{"formula": "BaTiO3/SrHf0.5Sn0.5O3 on GdScO3(001)", "xc": "an ML model of a dielectric-dependent hybrid with spin–orbit coupling", "remark": "this method failed a lab check", "barrier height for holes going from the first layer to the second layer [eV]": 1.05}